Predictions of a model fitted to DFT for real and hypothetical materials:

[ML-r2SCAN] Hf2In6Ga10Co9Pd4 [R-3m]: imaginary part of the dielectric constant due to interband transitions at 0.75 eV = 42.0
[ML-r2SCAN] SrCa2Mn6Cu4As2 [Pm-3m]: imaginary part of the dielectric constant due to interband transitions at 0.75 eV = 25.3